Calculated results with some random noise added

According to approximate HSE06, the V_O defect as a nearest neighbour of Mg on the Hf sublattice in polar orthorhombic HfO2 (remark: the host may rearrange around Mg_Hf–v_O(+2); the host may rearrange around Mg_Hf(0)) has a fixed-charge binding energy (q = +2) of 2.09 eV.